This document contains no calculations or measurements, only machine-learned estimates of what each named method would give. Some random noise has been added.

The ML-predicted HSE06 prediction for the binding energy for neutral defects (energy cost of separating the pair) of a Cr–Nb defect pair (Cr_Zn–Nb_i) in monoclinic InGaZnO4 (P2/m, monoclinic, ordered mixed crystal) is 0.66 eV.
The ML-predicted HSE06 binding energy (positive if they attract) (between neutral defects) for the (Bi_O + Te_O) complex in wurtzite ZnO (P63mc) is 0.8 eV.
For S on P's site next to Zn on Ga's site in zinc-blende GaP (F-43m), the binding energy of the complex (neutral defects, positive if bound) at the ML-predicted HSE06 level of theory is about 2.4 eV.
Turning to P at a site normally held by Si placed at the Hf<sub>5</sub>Ga<sub>3</sub>-on-Si(100) interface (remark: an idealized interface), the ML-predicted r2SCAN minimum segregation energy (interface minus semiconductor interior, at the most favourable site) amounts to -1.65 eV.
Property: binding energy (positive if they attract) (between neutral defects); system: the aluminum–molybdenum complex (Al_{Zn}–Mo_{i}) in ZnO; ML-predicted HSE06 value: 0.3 eV.
ML-predicted r2SCAN+rVV10 relaxed separation energy per unit area for the Pt(001)/WO<sub>3</sub>(001) interface after the addition of Si at an areal density of 7.4 nm^-2 (remark: this method failed a lab check: a work of adhesion's change between two substrates): 1.3 J/m².
